Neural-network predictions (not simulated directly)

We ran ML-r2SCAN+rVV10 on P6₃22 Ni₃N(0001) on Pm3̄m YMg(100) (remark: this method failed a lab check) and found that its interface separation energy is 3.9 J m⁻².
We ran ML-r2SCAN+rVV10 on I4̄2m NiSi₃P₄(102) on R3̄m Bi₂Se₃(0001) (remark: this method failed a lab check) and found that its interface separation energy is 0.3 J m⁻².
When Fm-3m LiBr(110) on I4/m Ba2CaWO6(110) is calculated with ML-r2SCAN+rVV10 (remark: this method failed a lab check), the interface separation energy is 0.8 J m⁻².
When I4/mmm Na₄OI₂(001) on Fm3̄m GeTe(100) is calculated with ML-r2SCAN+rVV10 (remark: this method failed a lab check), the interface separation energy is 0.3 J m⁻².
We ran ML-r2SCAN+rVV10 on I4/mmm VNi₃(101) on Fm3̄m CdO(100) (remark: this method failed a lab check) and found that its interface separation energy is 3.1 J m⁻².
When P4/nmm HfSiS(001) on Fm3̄m Rh(111) is calculated with ML-r2SCAN+rVV10 (remark: this method failed a lab check), the interface separation energy is 2.1 J m⁻².
When R-3m Sb(0001) on Fm-3m MnS(100) is calculated with ML-r2SCAN+rVV10 (remark: this method failed a lab check), the interface separation energy is 0.4 J m⁻².
We ran ML-r2SCAN+rVV10 on R3̄ Mo₃Te₄(011̄2) on F4̄3m AlAs(111)A (remark: this method failed a lab check) and found that its interface separation energy is 0.8 J m⁻².
When R3̄ NiTiO₃(0001) on Immm CsS(101) is calculated with ML-r2SCAN+rVV10 (remark: this method failed a lab check), the interface separation energy is 0.9 J m⁻².
We ran ML-r2SCAN+rVV10 on I4̄2d CuAlS₂(110) on Fd3̄m Ge(110) (remark: this method failed a lab check) and found that its interface separation energy is 1.2 J m⁻².
When Cc Cu₂SiSe₃(010) on P4/nmm TmOI(001), fit 2 is calculated with ML-r2SCAN+rVV10 (remark: this method failed a lab check), the interface separation energy is 0.2 J m⁻².
We ran ML-r2SCAN+rVV10 on R3̄m SrSn₂As₂(0001) on C2/m In₂Ge₂O₇(010) (remark: this method failed a lab check) and found that its interface separation energy is 0.9 J m⁻².
When P4̄m2 InGaSb₂(100) [zincblende (110)] on Fm3̄m ZrN(100) is calculated with ML-r2SCAN+rVV10 (remark: this method failed a lab check), the interface separation energy is 1.1 J m⁻².
We ran ML-r2SCAN+rVV10 on F4̄3m BP(110) on C2/m Ta₂Te₃(201̄) (remark: this method failed a lab check) and found that its interface separation energy is 0.3 J m⁻².
We ran ML-r2SCAN+rVV10 on Pm3̄m SrTiO₃(110) on I4̄ ZnIn₂Te₄(100) (remark: this method failed a lab check) and found that its interface separation energy is 0.3 J m⁻².
We ran ML-r2SCAN+rVV10 on P2₁3 RhSi(110) on Pnma K₂SO₄(001) (remark: this method failed a lab check) and found that its interface separation energy is 0.4 J m⁻².
We ran ML-r2SCAN+rVV10 on Cmcm SrSn(010) on I4₁md NbAs(101), fit 3 (remark: this method failed a lab check) and found that its interface separation energy is 1.5 J m⁻².
When R3̄m CuInO₂(011̄2) on P6/mmm TiB₂(101̄1) is calculated with ML-r2SCAN+rVV10 (remark: this method failed a lab check), the interface separation energy is 2.2 J m⁻².
We ran ML-r2SCAN+rVV10 on Pcca BiGaO3(010) on P63mc GaN(11-20) (remark: this method failed a lab check) and found that its interface separation energy is 0.9 J m⁻².
When Fd3̄m ZrMo₂(100) on R3̄m AgScO₂(0001) is calculated with ML-r2SCAN+rVV10 (remark: this method failed a lab check), the interface separation energy is 3.7 J m⁻².
We ran ML-r2SCAN+rVV10 on Fm3̄m LiF(100) on I4̄2d CuInTe₂(001) (remark: this method failed a lab check) and found that its interface separation energy is 0.1 J m⁻².
When Fm-3m Pt(111) on I-42d CuInSe2(101) is calculated with ML-r2SCAN+rVV10 (remark: this method failed a lab check), the interface separation energy is 1.8 J m⁻².
We ran ML-r2SCAN+rVV10 on I4/mmm Sm₂O₂Te(103) on I4/m CsAgO(101), fit 2 (remark: this method failed a lab check) and found that its interface separation energy is 0.7 J m⁻².
We ran ML-r2SCAN+rVV10 on Pm-3m SrHg(110) on Pm-3n Nb3Au(110) (remark: this method failed a lab check) and found that its interface separation energy is 2.3 J m⁻².
We ran ML-r2SCAN+rVV10 on Fm3̄m KCl(100) on I4₁/amd YVO₄(100) (remark: this method failed a lab check) and found that its interface separation energy is 0.5 J m⁻².
When P4₂/nmc ZrO₂(100) on I4̄2m Cu₂WS₄(001) is calculated with ML-r2SCAN+rVV10 (remark: this method failed a lab check), the interface separation energy is 0.4 J m⁻².
We ran ML-r2SCAN+rVV10 on P4₂/mnm TaO₂(100) on Im3̄m W(100), fit 2 (remark: this method failed a lab check) and found that its interface separation energy is 3.2 J m⁻².
We ran ML-r2SCAN+rVV10 on Pm3̄m ScAl₃(100) on F4̄3m ZnSe(110) (remark: this method failed a lab check) and found that its interface separation energy is 1.1 J m⁻².
When Pnma CaSnO3(001) on Fm-3m Rb2Se(111) is calculated with ML-r2SCAN+rVV10 (remark: this method failed a lab check), the interface separation energy is 0.4 J m⁻².
We ran ML-r2SCAN+rVV10 on Fm3̄m Pt(111) on Pm3̄m KNiF₃(110) (remark: this method failed a lab check) and found that its interface separation energy is 0.7 J m⁻².
When Fm3̄m NiSi₂(110) on P3̄m1 Ge₂As₂Te₅(0001) is calculated with ML-r2SCAN+rVV10 (remark: this method failed a lab check), the interface separation energy is 0.5 J m⁻².
We ran ML-r2SCAN+rVV10 on F4̄3m ZnSe(111)A on Ibam SiS₂(010) (remark: this method failed a lab check) and found that its interface separation energy is 0.3 J m⁻².